A fitted model's guesses for possibly hypothetical materials

1. rhombohedral LaAlO3(01-12)/cubic BaSe(100): ML-r2SCAN+rVV10 with HSE06 band edges hole barrier from LaAlO3 into BaSe -1.12 eV